Machine-learning estimates, not calculations

* TiGa₃(001) deposited on CoAsS(010): estimated r2SCAN+rVV10 (remark: this method failed a lab check: work of separation) W_sep 2.4 J m⁻²
* FeAl₃Si₂(001) deposited on ZnIn₂Te₄(100): estimated r2SCAN+rVV10 (remark: this method failed a lab check: work of separation) W_sep 1.2 J m⁻²
* Fm-3m NdTe(100) on P6/mmm LaZn5(0001): estimated r2SCAN+rVV10 W_sep 1.5 J m⁻²
* Ag(100) deposited on Cu(110): estimated r2SCAN+rVV10 W_sep 2.5 J m⁻²
* R-3m Sb(01-15) on R-3m RbLaO2(0001): estimated r2SCAN+rVV10 (remark: this method failed a lab check: work of separation) W_sep 0.3 J m⁻²
* Pb(001)/scheelite-structured LiYF₄(101) interface: estimated r2SCAN+rVV10 (remark: this method failed a lab check: a work of adhesion's change between two substrates) W_sep 0.3 J m⁻²
* YB₂(112̄0) deposited on ScF₃(110): estimated r2SCAN+rVV10 (remark: this method failed a lab check: work of separation) W_sep 1.7 J m⁻²
* Os(101̄0) deposited on Hf₅Ge₃(0001): estimated r2SCAN+rVV10 W_sep 4.4 J m⁻²
* Nb₃Au(100) deposited on Cs₂SnCl₆(111): estimated r2SCAN+rVV10 (remark: this method failed a lab check: work of separation) W_sep 1.7 J m⁻²
* cubic C(110) deposited on SiO₂(001) [I4̄2d]: estimated r2SCAN+rVV10 W_sep 2.3 J m⁻²
* Fm-3m Ag(111) on Pmmn Cu3Al(100): estimated r2SCAN+rVV10 W_sep 2.4 J m⁻²
* Immm Sr2PdO3(001) on Cmcm DyCl3(001): estimated r2SCAN+rVV10 W_sep 0.4 J m⁻²
* Mo₃Ge(100) deposited on HfGeO₄(001): estimated r2SCAN+rVV10 (remark: this method failed a lab check: work of separation) W_sep 1.8 J m⁻²
* Fm-3m Cu(110) on Fd-3m LaNi2(110): estimated r2SCAN+rVV10 W_sep 3.6 J m⁻²
* Imm2 Cu2SnTe3(010) on Im-3m Cs(100): estimated r2SCAN+rVV10 W_sep 1.4 J m⁻²
* Mg(0001)/molybdenum disilicide-structured MoSi₂(001) interface: estimated r2SCAN+rVV10 (remark: this method has passed no lab check, and failed one on pairs that react) W_sep 2 J m⁻²